Properties predicted by machine learning for materials that may not exist (not calculations)

a-Te$_{46}$S$_{30}$Sb$_{20}$Se$_{4}$
functional: ML-r2SCAN with HSE06's shift
remark: a learned potential made the glass; this method failed a lab check
estimated Tauc gap: 0.73 eV